Predictions of a model fitted to DFT for materials that may not exist.

When the Zn0.0625Mg0.9375S0.4375Te0.5625/In0.75Al0.25As0.75P0.25 interface on Al0.5625Ga0.4375Sb(001) is calculated with ML-HSE06 + SOC (remark: this method failed a lab check), the ΔE_v (first layer relative to the second layer) is -0.83 eV.
We ran ML-HSE06 + SOC on the Al0.25In0.75As/Ga0.875Al0.125Sb interface on In0.875Al0.125As(001) (remark: this method failed a lab check) and found that its ΔE_v (first layer relative to the second layer) is -0.73 eV.
We ran ML-HSE06 + SOC on the Al0.75In0.25Sb/In0.0625Ga0.9375As0.75P0.25 interface on GaAs(001) (remark: this method failed a lab check) and found that its ΔE_v (first layer relative to the second layer) is 0.98 eV.
When the Ga0.5Al0.5Sb/In0.1875Al0.8125As0.4375Sb0.5625 interface on InP(001) is calculated with ML-HSE06 + SOC (remark: this method failed a lab check), the ΔE_v (first layer relative to the second layer) is 0.51 eV.
When In0.9375Ga0.0625As/Hg0.4375Mg0.5625Se on InAs0.125Sb0.875(001) is calculated with ML-HSE06 + SOC (remark: this method failed a lab check), the ΔE_v (first layer relative to the second layer) is 0.72 eV.
When the AlAs/In0.5Al0.4375Ga0.0625P interface on In0.4375Al0.5625P(001) is calculated with ML-HSE06 + SOC (remark: this method failed a lab check), the ΔE_v (first layer relative to the second layer) is 0.19 eV.
We ran ML-HSE06 + SOC on AlAs/In0.1875Al0.625Ga0.1875P on In0.375Al0.625As(001) (remark: this method failed a lab check) and found that its ΔE_v (first layer relative to the second layer) is 0.10 eV.
We ran ML-HSE06 + SOC on the Hg0.5625Cd0.4375S0.75Se0.25/In0.5Ga0.5As0.5625Sb0.4375 interface on InP(110) (remark: this method failed a lab check) and found that its ΔE_v (first layer relative to the second layer) is -1.18 eV.
We ran ML-HSE06 + SOC on the AlSb0.625As0.375/AlSb0.0625As0.9375 interface on GaSb(110) (remark: this method failed a lab check) and found that its ΔE_v (first layer relative to the second layer) is 0.23 eV.
We ran ML-HSE06 + SOC on In0.5Al0.5As0.6875P0.3125/Al0.3125Ga0.6875As0.625Sb0.375 on InP(001) (remark: this method failed a lab check) and found that its ΔE_v (first layer relative to the second layer) is -0.58 eV.
When the Al0.1875Ga0.8125As0.8125P0.1875/Al0.9375In0.0625As interface on InP(001) is calculated with ML-HSE06 + SOC (remark: this method failed a lab check), the ΔE_v (first layer relative to the second layer) is 0.42 eV.
When the InP0.5As0.5/In0.375Al0.375Ga0.25P interface on GaAs(001) is calculated with ML-HSE06 + SOC (remark: this method failed a lab check), the ΔE_v (first layer relative to the second layer) is 0.70 eV.